Surrogate-model predictions

Crystal; Method; Remark; Result
C2/m TiO(20-1) grown on Im-3m Na(110); estimated r2SCAN+rVV10; -; separation work 0.8 J/m^2
Sb(0001) on an YB-terminated YB2(11−21) substrate; estimated r2SCAN+rVV10; this method has passed no lab check, and failed one on pairs that react; ideal work of separation (W_sep) 0.91 J/m^2
Fm-3m Cu(111) grown on Fm-3m BaS(100); estimated r2SCAN+rVV10; this method failed a lab check: work of separation; separation work 0.83 J/m^2
R-3m PtCoO2(0001) grown on P63/mmc GaS(0001); estimated r2SCAN+rVV10; this method failed a lab check: work of separation; separation work 1.88 J/m^2
Fm-3m Cu(100) grown on P63/mcm Ta5N6(10-10); estimated r2SCAN+rVV10; -; separation work 3.6 J/m^2
Pm-3n V3Sb(110) grown on P63/mmc Re(0001); estimated r2SCAN+rVV10; -; separation work 5.6 J/m^2
Pbam Y4C5(100) grown on P63mc ZnS(10-10); estimated r2SCAN+rVV10; this method failed a lab check: work of separation; separation work 1.82 J/m^2
P63/m Nb3Te4(10-10) grown on P6/mmm YB2(10-10); estimated r2SCAN+rVV10; -; separation work 2.62 J/m^2
Fd-3m YNi2(100) grown on Cmcm ScGe(001); estimated r2SCAN+rVV10; -; separation work 2.64 J/m^2
P63/mmc BN(0001) grown on F-43m AlP(110); estimated r2SCAN+rVV10; -; separation work 0.26 J/m^2
Pnnm PtO2(110) on F-43m CdTe(100); estimated r2SCAN+rVV10; -; separation work 1.62 J/m^2
Re(0001) on a B-terminated TiB2(0001) substrate; estimated r2SCAN+rVV10; this method has passed no lab check, and failed one on pairs that react; ideal work of separation (W_sep) 5.52 J/m^2
I4/mcm TiSb2(110) on C2/m AlNbO4(001); estimated r2SCAN+rVV10; this method failed a lab check: work of separation; separation work 0.4 J/m^2
Fm-3m ScSb(100) grown on P4/nmm PbClF(001); estimated r2SCAN+rVV10; this method failed a lab check: work of separation; separation work 0.79 J/m^2
I-42d CuGaSe2(101) grown on P63mc CuI(11-20); estimated r2SCAN+rVV10; -; separation work 0.35 J/m^2
Fm-3m CeO2(111) grown on F-43m GaN(111)A; estimated r2SCAN+rVV10; -; separation work 1.77 J/m^2
Pm-3m Ni3Si(111) grown on Pm-3m SrMg(100); estimated r2SCAN+rVV10; -; separation work 2.38 J/m^2
Imma BaPbO3(121) grown on Fd-3m MgRh2O4(110); estimated r2SCAN+rVV10; -; separation work 2.54 J/m^2
Pm-3m RuAl(100) grown on P42/mnm MoO2(001); estimated r2SCAN+rVV10; -; separation work 3.17 J/m^2
Cmcm Hf3AlN(001) grown on I4/mcm Ir3Si(110); estimated r2SCAN+rVV10; -; separation work 6.12 J/m^2
F-43m NiMnSb(110) grown on Pm-3m Ni3Si(110); estimated r2SCAN+rVV10; -; separation work 3.71 J/m^2
Pnma PtSi(011) grown on Pm-3m LaSn3(111); estimated r2SCAN+rVV10; -; separation work 1.88 J/m^2
Ibam V6Si5(110) on I41/a HfGeO4(103); estimated r2SCAN+rVV10; this method failed a lab check: work of separation; separation work 2.41 J/m^2
P-3m1 Ni2In3(0001) grown on Cmcm BaZnOS(001); estimated r2SCAN+rVV10; this method failed a lab check: work of separation; separation work 0.64 J/m^2